At the ML-r2SCAN+rVV10 level, Pa6PtS2Te3 in C2/m shows a volume of 24.9 Å^3/atom.
At the ML-r2SCAN level, AsCuSc6 in Pm-3 shows a volume of 21.0 Å^3/atom.
According to ML-r2SCAN+rVV10, Ca6Ga4Ir3Sr6 in Cm has a volume of 30.7 Å^3/atom.
At the ML-r2SCANh level, Bi24In7O48Sc in Cm shows a volume of 15.8 Å^3/atom.
According to ML-r2SCAN+rVV10, GeHg3La11P in C2/m has a volume of 31.7 Å^3/atom.
According to ML-r2SCAN+rVV10, I3LiZn in Cmc21 has a volume of 32.7 Å^3/atom.
At the ML-r2SCAN level, AuNiCu in C2/m shows a volume of 13.1 Å^3/atom.
According to ML-r2SCAN, Ag2BiGeS4 in P2/m has a volume of 20.3 Å^3/atom.
According to ML-r2SCAN+rVV10, H46Ir2S26 in P-1 has a volume of 13.4 Å^3/atom.
According to ML-r2SCAN, BaSc2Pd4Al in R-3m has a volume of 20.9 Å^3/atom.
According to ML-r2SCAN, MnZn3 in Cmcm has a volume of 14.4 Å^3/atom.
According to ML-SCAN, Bi3InO6 in R3 has a volume of 15.8 Å^3/atom.